Machine-learning estimates, not calculations

ML-HSE06 hybrid DFT run on hafnium oxide (space group No. 29), (Si_O + Ta_Hf) complex finished: binding energy of the complex for (Si_O–Ta_Hf)⁻² from Si_O⁻² + Ta_Hf⁰ (energy cost of separating the pair) = 0.89 eV